These calculated values have been blurred a little, so none is exact.

The table lists the approximate r2SCAN meta-GGA migration barrier (in all three dimensions) for diffusion of interstitial silicon in zinc blende BAs (F-43m, doubly positive) (remark: In r2SCAN a form with the displaced host atom further from the guest, or the host further rearranged, lies up to 0.8 eV below the lowest compact form) as 1.96 eV.
What does approximate r2SCAN meta-GGA give for the lowest energy found relative to the nearest pair (charge -3, 4.7 Å apart) of the Cu_Ga–Si_As pair in ZB GaAs (remark: Cu_Ga–Si_As can rearrange into a lower defect)? about -0.54 eV.
The approximate HSE06 hybrid DFT functional places the segregation energy (from the interior of Ge) for H as an interstitial at the interface of Si0.5Ge0.5 on Ge(001) (1.55×10¹⁴ per cm²) (remark: the alloy is an ordered stand-in) at -0.19 eV.
As for the Zn0.25Cd0.5Mg0.25Se–MgS0.375Se0.625 heterointerface (substrate: InP(001)), the electron barrier from the first layer into the second with approximate HSE06+SOC comes out at 1.00 eV.
For reference, the approximate r2SCAN meta-GGA unrelaxed work of separation for a largely disordered LaZr gate electrode on a-Al2O3, interfacial oxygen 4.5 nm⁻² (remark: a learned potential made the glass) is about 3.5 J/m².
If approximate r2SCAN (VASP, relaxed, k points: 6) is used for the P-on-Si defect in atomic layer 5 (site 1, next to 4 Si atoms) of the Si/amorphous Ti0.50Si0.50 junction, sample 17, the resulting segregation energy from the bulk is about -0.51 eV.
For the Al_Sn–Zn_Sn pair in rutile SnO2 (remark: the host may rearrange around Al_Sn–Zn_Sn(-1)), approximate HSE06 hybrid DFT gives the transition level above valence band (-1/-2) as 1.75 eV.
Method: approximate HSE06+SOC; property: electron barrier from the first layer into the second; structure: Si0.0625Ge0.9375/Si0.875Sn0.125 on Ge(001); value: about -0.40 eV.
In the case of the As_Te–V_Te pair in cubic CdTe (remark: the host may rearrange around As_Te–v_Te(-1)), the metastable transition level below conduction band (0/-1) from approximate HSE06 hybrid DFT is 1.30 eV.
Modelling the Sc_Mg–V_O pair in rock salt MgO with approximate r2SCAN meta-GGA, one finds that the transition level above valence band (+2/+1) is about 2.99 eV.
Approximate HSE06 hybrid DFT metastable transition level above valence band (0/-1) for Sn on Ga's site next to interstitial O in β-Ga2O3 (C2/m): 2.89 eV.
The approximate r2SCAN meta-GGA value of the partition energy (inside AlN less inside GaN) for Sb_N at the AlN/GaN(0001) interface (2.85 × 10¹⁴ atoms per square centimeter) is 2.2 eV.
The short answer is that the approximate r2SCAN meta-GGA metastable transition level above valence band (0/-1) for the Mg_Sc–Si_Sc pair in bixbyite Sc2O3 is about 4.5 eV.
Going by approximate r2SCAN meta-GGA, the segregation energy (from the interior of In0.5Al0.5P) for Mg in place of Al, Ga or In at the interface of In0.5Al0.5P on In0.5Ga0.5P(001) (1.55×10¹⁴ per cm²) should be -0.1 eV.
For Sb in place of Ge or Si at the interface of Si0.5Ge0.5 on Si(001) (0.84×10¹⁴ per cm²) (remark: the alloy is an ordered stand-in), approximate r2SCAN meta-GGA gives the segregation energy (from the interior of Si0.5Ge0.5) as about 0.0 eV.
